Predictions of a model fitted to DFT:

Calculations on trigonal ordered Cs0.75Na0.25Sc3Hf2N6 [No. 164] with ML-DFT (r2SCAN) yield a shear modulus of 104 GPa.
Calculations on amorphous alumina with a largely disordered Al3Cd overlayer, interfacial oxygen 4.5 nm⁻² with ML-DFT (r2SCAN) (remark: a learned potential made the glass) yield a unrelaxed work of separation of 2.72 J/m².
Calculations on an O monovacancy in hexagonal BiAuO2 [No. 194] (in the growth that favours it most) with ML-r²SCAN with HSE06 band edges (remark: further charges may be stable) yield a formation energy with Fermi level in mid gap of 1.56 eV.
Calculations on amorphous SiO2/HfO2 with an oxide layer of 50% Lu and 50% Ca with ML-DFT (r2SCAN) (remark: a learned potential made the glass; this method failed a lab check; the HfO2 is largely crystalline) yield a threshold shift of -0.595 V.
With ML-hybrid DFT (HSE06), we obtain for a N dopant on a Se site in triclinic silver gallium selenide [No. 2] (remark: further charges may be stable) a transition level above valence band (0/-1) of 0.13 eV.
Calculations on bilayer Ga2Te5 with ML-r²SCAN+rVV10 (remark: this method failed a lab check) yield a work of separation of 0.280 J/m².
Calculations on monoclinic La3Y2ScTe6 [No. 8] with ML-r²SCAN+rVV10 yield a predicted band gap of 0.00 eV.
With ML-r²SCAN with HSE06 band edges, we obtain for a Sb dopant on a Te site in monoclinic Cu2HfTe2Se [No. 12] (remark: further charges may be stable) a transition level above valence band (+1/0) of 0.01 eV.
Calculations on In3Ga4Ge2Au4 [Pmmn] with ML-DFT (r2SCAN) yield a shear modulus of 19.7 GPa.
With ML-r²SCAN with hybrid band edges, we obtain for amorphous Si0.9Ce0.1O1.95/tungsten diselenide monolayer (remark: a learned potential made the glass; this method failed a lab check) an electron barrier of 1.74 eV.
With ML-DFT (r2SCAN), we obtain for tetragonal In16Co22Ni5Pd5 [No. 111] a formation energy of 0.00 eV/atom.
With ML-DFT (PBEsol), we obtain for the (010) surface of Cd3In2CoSe2 [P2/m] a surface energy of 0.48 J/m2.
With ML-DFT (r2SCAN), we obtain for trigonal Zr6CO [No. 163] a bulk modulus of 130 GPa.
With ML-DFT (r2SCAN), we obtain for monoclinic Li3ScBr4Cl2 [No. 5] a hole mass of 1.76 m_e.
With ML-r²SCAN+rVV10 with HSE06 band edges, we obtain for Y on Bi's site in CsBiSe2 [R-3m] (in the growth that favours it most) (remark: further charges may be stable) a formation energy with Fermi level in mid gap of -0.01 eV.
Calculations on amorphous zirconia with a crystalline YMoN2 overlayer with ML-DFT (r2SCAN) (remark: a learned potential made the glass) yield a unrelaxed work of separation of 2.68 J/m².
Calculations on Na2WO4 [C2/c] (at 300 K) with ML-DFT (r2SCAN) yield an isotopically pure lattice thermal conductivity of 1.73 W/(m K).
Calculations on the monoclinic MoFeNi (40-1) surface [No. 12] with ML-DFT (r2SCAN) yield a surface energy of 2.63 J/m2.
With ML-DFT (r2SCAN), we obtain for cubic ScCo4Zn [No. 216] a shear modulus of 39.2 GPa.
Calculations on rhombohedral ordered Gd2W2.25Mo0.75O12 [No. 146] with ML-hybrid DFT (HSE06) yield an electronic permittivity of 2.76.
Calculations on O vacancy hopping in monoclinic tristrontium aluminate [No. 8] (ion charge: 2, path: the easiest) with ML-HSE06 on a learned potential's paths yield a migration barrier of 0.51 eV.
With ML-r²SCAN+rVV10, we obtain for a neutral O monovacancy in trigonal Sr6Ca2YO9 [No. 162] (O-rich) a formation energy of 6.94 eV.
With ML-r²SCAN+rVV10, we obtain for rhombohedral Na5Ca2N [No. 166] a bulk modulus of 14.9 GPa.
Calculations on a-Lu0.41La0.33Hf0.26O1.63 with ML-r²SCAN+rVV10 (remark: a learned potential made the glass) yield a density of 8.20 g/cm³.
With ML-HSE06+SOC, we obtain for GaAs0.5Sb0.5/AlP on In0.625Al0.375As(001) (remark: this method failed a lab check) an electron barrier from the first layer into the second of -0.23 eV.
Calculations on monoclinic Tl5SnHfVSe8 [No. 3] with ML-GW (G0W0 from r²SCAN) yield a predicted band gap of 1.39 eV.
Calculations on a-Sn0.81S0.15Ge0.04 with ML-r²SCAN with HSE06's shift (remark: a learned potential made the glass; this method failed a lab check) yield a predicted Tauc gap of 0.27 eV.
Calculations on trigonal Y2MgMn2GaB2 [No. 156] with ML-DFT (r2SCAN) yield a plasma frequency of 2.40 eV.
Calculations on tetragonal Cs2Y21Fe3AgCl41 [No. 123] with ML-hybrid DFT (HSE06) yield a predicted band gap of 0.36 eV.
With ML-DFT (r2SCAN), we obtain for the lutetium–carbon anti-site defect pair in tetragonal LuYCo2C2 [No. 132] (charge: 0) an energy to exchange two nearby atoms of 6.43 eV.
Calculations on P and Ni on each other's sites in NiV(PO4)2 [P21/m] (charge: 0) with ML-r²SCAN+U yield an energy to exchange two nearby atoms of 3.80 eV.
With ML-r²SCAN with HSE06's shift, we obtain for a-Te0.5Se0.26Ge0.24 (remark: a learned potential made the glass; this method failed a lab check) a predicted Tauc gap of 0.85 eV.